Learned estimates of DFT results for real and hypothetical materials (not calculations).

Formula & Theory & Remark & Work of separation [J/m²] \\
\hline
film of NaCl-type NaH(100) on tetragonal Si$_3$Ge(112) [diamond structure (110)] & ML-r²SCAN+rVV10 & this method failed a lab check & 0.78 \\